Properties predicted by machine learning for possibly hypothetical materials.

Q: What does ML-r2SCAN+U+rVV10 give for Mn6O7F5 (P21/c)?
A: The formation energy is -2.27 eV/atom.

Q: What does ML-HSE06 with spin–orbit coupling give for the junction between InGaSb (In content 12.5%) and GaAsSb (Sb content 81.25%), coherently strained to (001)-oriented InP (remark: this method failed a lab check)?
A: The hole barrier from the first layer into the second is 0.21 eV.

Q: What does ML-r2SCAN+rVV10 give for a-Ti14As31Se20S35 (remark: a learned potential made the glass)?
A: The formation energy is -0.39 eV/atom.

Task: estimate the ML-r2SCAN result for BaBi6O4(VO4)4 (P-1) (T = 300 K).
Answer: isotopically pure lattice thermal conductivity 0.95 W/(m K)

Task: estimate the ML-HSE06 result for YCo2Bi (P2/m).
Answer: predicted band gap 0.00 eV

Task: estimate the ML-r2SCAN+rVV10 result for Mg2SbN3 (Cmc21).
Answer: bulk modulus 129 GPa

Task: estimate the ML-r2SCAN result for NaZn6Si12P7 (I41/amd).
Answer: predicted band gap 0.43 eV

Q: What does ML-r2SCAN+rVV10 with HSE06 band edges give for the interface between titanium nitride (001) and sinoite-structured disilicon dinitride oxide (110)?
A: The electron barrier is 3.67 eV.

Q: What does ML-HSE06 give for a-Si0.58La0.28Y0.14O1.559N0.154 (remark: a learned potential made the glass)?
A: The predicted gap with tail states is 5.01 eV.

Task: estimate the ML-GW (G0W0@r2SCAN) result for Ba2ThZrO6 (P21/c).
Answer: predicted band gap 6.01 eV

Q: What does ML-r2SCAN give for Sc2MnSi2 (C2/m)?
A: The shear modulus is 78 GPa.

Q: What does ML-r2SCAN+rVV10 with HSE06 band edges give for P21212 Pd7Se4(100) on P42/nmc ZrO2(001) (remark: this method failed a lab check)?
A: The electron barrier is 1.68 eV.

Task: estimate the ML-r2SCAN+U result for Gd2Pd2O7 (C2).
Answer: predicted band gap 1.12 eV

Task: estimate the ML-r2SCAN+rVV10 result for amorphous 68.4GeO2·31.6Lu2O3 (remark: a learned potential made the glass).
Answer: Young's modulus 92 GPa

Task: estimate the ML-r2SCAN+rVV10 result for Pm-3m BaZrO3(100) on Pnma PtSi(011) (remark: this method failed a lab check).
Answer: work of separation 1.64 J/m²

Q: What does ML-r2SCAN give for Zr4VMoO2N2 (Pmma)?
A: The formation energy is -1.93 eV/atom.